# Learned estimates of DFT results for real and hypothetical materials (not simulated directly)

According to ML-r2SCAN+rVV10 with HSE06 band edges, ML GaSe in contact with graphite (remark: this method failed a lab check) has a Schottky barrier height for electrons of 1.2 eV.
At the ML-r2SCAN level, Pd2RuSr in C2/c shows a ΔHf of -0.2 eV per atom.
According to ML-r2SCAN, OsMg2Y3 in P4/mmm has an estimated E_gap of 0.0 eV.
At the ML-r2SCAN level, the FeY3O6(111) surface in Ia-3 (from the bulk band edges) shows an E_vac − E_VBM of 5.7 eV.
At the ML-r2SCAN+rVV10 level, the V2C (110)/ScNbO4 (110) interface (remark: this method failed a lab check) shows a work of separation W_sep of 2.9 J m-2.
According to ML-r2SCAN+rVV10, MnNa2Se2 in Ibam has a hole effective mass of 3.2 m_0.
At the ML-r2SCAN level, the (111) surface of W7Mo5 in Cmmm shows an E_vac − EF of 4.4 eV.
At the ML-RPBE level, the IrB(01-12) surface in R-3m shows a H2O adsorption energy (RPBE) of -0.4 eV.
At the ML-r2SCAN+rVV10 level, Ga3Al6Sb5As4 in C2 shows a bulk modulus B of 65 GPa.
According to ML-r2SCAN with HSE06 band edges, Mg2La on c-BN(110) (remark: this method failed a lab check) has a Schottky barrier height for electrons of 2.5 eV.
At the ML-RPBE level, the Mn3Se8(10-10) surface in R-3 shows a DFT-RPBE adsorption energy E_ads of O of 1.5 eV.
According to ML-r2SCAN+rVV10 with HSE06 band edges, ML WSSe (Se side down) in contact with Mo (111) (remark: this method failed a lab check) has a Schottky barrier height for electrons of 0.8 eV.
At the ML-r2SCAN+rVV10 with HSE06 band edges level, ML SnO in contact with Ni (100) (remark: this method failed a lab check) shows a Schottky barrier height for electrons of 1.9 eV.
At the ML-r2SCAN level, the interchange of one Si atom and one Zn atom in Zn4PdCe2Si3 in P-4m2 (charge: 0) shows an antisite pair formation energy (nearby sites) of 0.0 eV.
According to ML-r2SCAN+rVV10, Ge and Sr on each other's sites in SrGeC in Cmcm (charge: 0) has an antisite pair formation energy (nearby sites) of 4.7 eV.
According to ML-r2SCAN+rVV10, amorphous W18Si9.3O72.7 (remark: a learned potential made the glass) has a density of 4.5 g/cm3.
According to ML-r2SCAN+rVV10, Rb6SF4 in I-4m2 has a hole effective mass of 4 m_0.
According to ML-r2SCAN+D3, amorphous Ge47Sb19Te24Se10 (remark: a learned potential made the glass) has a formation energy E_f of 0.0 eV per atom.
At the ML-r2SCAN level, a neutral missing Pa atom (VPa) in PaRhO4 in P2/c (protactinium chemical potential at its upper limit) shows a formation enthalpy of 12.3 eV.
According to ML-r2SCAN+rVV10 with HSE06 band edges, monolayer BiOBr on Ta2Se (remark: this method failed a lab check) has a Schottky barrier height for electrons of -0.4 eV.
According to ML-r2SCAN, Ba6TeSO12 in P-1 has an estimated E_gap of 3.8 eV.
At the ML-r2SCAN level, Au7Zn2Nb in Pc shows a ΔHf of -0.1 eV per atom.
At the ML-r2SCAN+rVV10 level, the AgYSrTe2S(001) surface in Cmcm shows a surface energy per unit area of 0.7 J m-2.
At the ML-HSE06 level, Li4Tb2SBr3Cl5 in C2/c shows an ε_inf of 3.3.